Machine-learning estimates, not calculations

## α-Al2O3, Fe_Al-Zr_Al pair
surrogate HSE06 results
binding energy associated with Fe_Al(-1) + Zr_Al(0) → Fe_Al–Zr_Al(-1): 0.84 eV